Approximate values from a learned model for possibly hypothetical materials.

ML-r²SCAN gives RhPd14Pt (space group Amm2) a formation energy per atom of 0.0 eV atom⁻¹. ML-r2SCAN+rVV10 predicts that Ca4Mg2In6S15 (space group Pc) (remark: without LO-TO splitting) has a highest optical phonon frequency at Γ of 395 cm⁻¹. ML-r2SCAN with HSE06 band edges predicts that a CoGa₃ contact on AlGaN₂(0001) (remark: this method failed a lab check) has an electron Schottky barrier of 1.7 eV. ML-r²SCAN predicts that Ca₂SrWN₄ (space group Pmn2₁) has a formation energy per atom of -1.2 eV atom⁻¹. ML-r²SCAN gives Mg₅Te₄O (space group P3m1) an electronic part of the relative permittivity at the r²SCAN level of 5.0. ML-r2SCAN+rVV10 gives As₈P₅Se (space group Imm2) a bulk modulus K of 27 GPa. ML-HSE predicts that the Mn_Sr defect in SrTeO₄ (space group Pbcn) (remark: further charges may be stable) has a (0/−) thermodynamic transition level above the valence band edge of 4.0 eV. ML-r2SCAN+U and HSE06 gives ZrSnGeO6 (space group P321) an ε(0) of 17. ML-r²SCAN predicts that Cd5Ni7 (space group Cmmm) has a shear modulus of elasticity of 46 GPa. ML-r2SCAN+rVV10 gives amorphous (SnO₂)₀.₆₉₅(Al₂O₃)₀.₂₂(WO₃)₀.₀₈₅ (remark: a learned potential made the glass) a gravimetric density of 5.7 g/cm^3. ML-r²SCAN predicts that Mg2IrIn3 (space group Pmma) has a bulk modulus K of 70 GPa. ML-r²SCAN predicts that the (202̄1) In₃Zr₆N₄ surface (space group P6̄m2) has a vacuum work function of 3.5 eV. ML-r2SCAN+rVV10 predicts that the (112̄0) hexagonal perovskite Ba₃LaRu₂O₉ surface has an ionisation energy of 3.8 eV. ML-r2SCAN+rVV10 gives TaSi₂(0001)/CdZnTe₂(100) [zincblende (110)] (remark: this method failed a lab check) a separation work of 1.1 J m-2. ML-r2SCAN+rVV10 predicts that Sr₅CaTe₆ (space group C2/m) (remark: without LO-TO splitting) has a highest optical phonon frequency at Γ of 166 cm⁻¹. ML-r²SCAN predicts that the (111) Mo₄O surface (space group Pm3̄m) has an E_surf of 2.1 J m-2. ML-r2SCAN+rVV10 with HSE06 band edges predicts that Ir(111) bonded to ScN(001) has an electron Schottky barrier of 0.1 eV. ML-r2SCAN+D3 gives amorphous Ga₁₇Ge₂₇Se₈S₄₈ (remark: a learned potential made the glass) a predicted electronic band gap ignoring tail states of 2.0 eV. ML-r2SCAN with HSE06 band edges predicts that the Hᵢ defect in Hg₂P₃Cl (space group C2/c) (growth conditions most conducive to defect formation) (remark: further charges may be stable) has a ΔHf (EF = E_VBM + Eg/2) of 1.0 eV. ML-HSE predicts that RaNi₂F₆ (space group P3̄1m) has a predicted electronic band gap of 6.2 eV. ML-r²SCAN predicts that Mg3Ti2Pd3 (space group Immm) has an ωp of 3.5 eV. ML-r²SCAN predicts that the (110) Bi₂Zr₅O₁₃ surface (space group P2₁/c) has an ionisation energy of 6.0 eV. ML-r²SCAN gives amorphous Al₀.₄Y₀.₃₅Zr₀.₂₅O₀.₈₄₇N₀.₅₁₉ (remark: a learned potential made the glass) a total dielectric constant (electronic + ionic) of 18. ML-r2SCAN+U gives the (10-2) surface of Ba2Co4O7Cl (space group P-1) an ionisation energy of 4.4 eV.